Estimates for ideal, clean interfaces

When SrNbO3(101) (Pnma) grown on BaSrTi2O6(110) (I4mm) [perovskite (100)] is calculated with ML-estimated r2SCAN+rVV10 (remark: this method failed a lab check: work of separation), the work of separation (WoS) is 3.31 J/m^2.
We ran ML-estimated r2SCAN+rVV10 on Ir3Ge7(110) (Im-3m) grown on Nb5Te4(110) (I4/m) and found that its work of separation (WoS) is 1.36 J/m^2.
We ran ML-estimated r2SCAN+rVV10 on P42/mnm MoO2(101) on Fd-3m MgCu2(111) and found that its work of separation (WoS) is 2.33 J/m^2.
We ran ML-estimated r2SCAN+rVV10 on Ca(100) (Fm-3m) grown on B2O3(01-11) (P3121) (remark: this method failed a lab check: work of separation) and found that its work of separation (WoS) is 0.99 J/m^2.
We ran ML-estimated r2SCAN+rVV10 on Y3Ge5(010) (Fdd2) grown on LaS(100) (Fm-3m) and found that its work of separation (WoS) is 1.19 J/m^2.
When Pt2B(0001) (P63/mmc) grown on ZrSi2(010) (Cmcm) is calculated with ML-estimated r2SCAN+rVV10, the work of separation (WoS) is 4.13 J/m^2.
We ran ML-estimated r2SCAN+rVV10 on Ni3Sn4(001) (C2/m) grown on MgS(100) (Fm-3m) (remark: this method failed a lab check: work of separation) and found that its work of separation (WoS) is 0.53 J/m^2.
When P31c Ge3N4(10-10) on P4/nmm CaHCl(001) is calculated with ML-estimated r2SCAN+rVV10, the work of separation (WoS) is 0.34 J/m^2.
We ran ML-estimated r2SCAN+rVV10 on P4/mmm TaRu(101) on P63/mmc BaAgP(10-10) (remark: this method failed a lab check: work of separation) and found that its work of separation (WoS) is 1.81 J/m^2.
We ran ML-estimated r2SCAN+rVV10 on Fd-3m YIr2(100) on I-4 Cu2ZnGeTe4(001) (remark: this method failed a lab check: work of separation) and found that its work of separation (WoS) is 2.4 J/m^2.
When Co2FeAl(111) (Fm-3m) grown on LaMg3(111) (Fm-3m) is calculated with ML-estimated r2SCAN+rVV10, the work of separation (WoS) is 3.24 J/m^2.
We ran ML-estimated r2SCAN+rVV10 on ZnCN2(110) (I-42d) grown on BeF2(10-10) (P3121) and found that its work of separation (WoS) is 0.77 J/m^2.
We ran ML-estimated r2SCAN+rVV10 on Zr5Ge3(0001) (P63/mcm) grown on WSi2(110) (I4/mmm) and found that its work of separation (WoS) is 3.53 J/m^2.
When CoAl(110)/α-cristobalite-type SiO2(001) is calculated with ML-estimated r2SCAN+rVV10 (remark: this method failed a lab check: a work of adhesion's change between two substrates), the interfacial cleavage energy is 2.09 J/m^2.
When CoSn(10-10) (P6/mmm) grown on TiRe(110) (Pm-3m) is calculated with ML-estimated r2SCAN+rVV10, the work of separation (WoS) is 3.9 J/m^2.
When RuAl2(101) (Fddd) grown on ZnPtF6(01-12) (R-3) is calculated with ML-estimated r2SCAN+rVV10, the work of separation (WoS) is 1.86 J/m^2.
We ran ML-estimated r2SCAN+rVV10 on TaB2(10-12) (P6/mmm) grown on BaAg2(112) (Imma) and found that its work of separation (WoS) is 2.37 J/m^2.
We ran ML-estimated r2SCAN+rVV10 on TaNi3(001) (Pmmn) grown on CdSe(10-10) (P63mc) (remark: this method failed a lab check: work of separation) and found that its work of separation (WoS) is 1.79 J/m^2.
We ran ML-estimated r2SCAN+rVV10 on CuAu(101)/Si-terminated RuSi(111) (remark: this method has passed no lab check, and failed one on pairs that react) and found that its interfacial cleavage energy is 2.74 J/m^2.
We ran ML-estimated r2SCAN+rVV10 on Pt(001)/KBr(001) (remark: this method failed a lab check: a work of adhesion's change between two substrates) and found that its interfacial cleavage energy is 0.67 J/m^2.
We ran ML-estimated r2SCAN+rVV10 on ScNiSb(110) (F-43m) grown on BaZrO3(110) (Pm-3m) and found that its work of separation (WoS) is 1.97 J/m^2.
We ran ML-estimated r2SCAN+rVV10 on ScRh3(100) (Pm-3m) grown on Al(110) (Fm-3m) and found that its work of separation (WoS) is 5.44 J/m^2.
When Hf3Al3C5(0001) (P63/mmc) grown on GeTe(110) (Fm-3m) is calculated with ML-estimated r2SCAN+rVV10 (remark: this method failed a lab check: work of separation), the work of separation (WoS) is 1.9 J/m^2.
When Al(111) (Fm-3m) grown on SrS2(100) (I4/mcm) is calculated with ML-estimated r2SCAN+rVV10 (remark: this method failed a lab check: work of separation), the work of separation (WoS) is 1.19 J/m^2.
We ran ML-estimated r2SCAN+rVV10 on Si(111) (Fd-3m) grown on CaCd2P2(10-11) (P-3m1) and found that its work of separation (WoS) is 1.26 J/m^2.
When MoO2(10-1) (P21/c) grown on PdGe(011) (Pnma) is calculated with ML-estimated r2SCAN+rVV10, the work of separation (WoS) is 0.96 J/m^2.
We ran ML-estimated r2SCAN+rVV10 on Fm-3m LaSb(100) on Fm-3m Ir(110) and found that its work of separation (WoS) is 3.03 J/m^2.
When Fd-3m Pd13Te3(111) on Cmcm CaAg(010) is calculated with ML-estimated r2SCAN+rVV10, the work of separation (WoS) is 2.9 J/m^2.
We ran ML-estimated r2SCAN+rVV10 on Ta2Se(001) (P4/nmm) grown on YPt3(100) (Pm-3m) and found that its work of separation (WoS) is 1.52 J/m^2.
When TiAl(001) (P4/mmm) grown on LaCuO3(01-12) (R-3c) is calculated with ML-estimated r2SCAN+rVV10, the work of separation (WoS) is 9.42 J/m^2.
We ran ML-estimated r2SCAN+rVV10 on NdTe(100) (Fm-3m) grown on PdSb2(100) (Pa-3) and found that its work of separation (WoS) is 1.28 J/m^2.
When P-3m1 Er2O2Se(0001) on I4/mmm Ca2ZnN2(110) is calculated with ML-estimated r2SCAN+rVV10, the work of separation (WoS) is 0.95 J/m^2.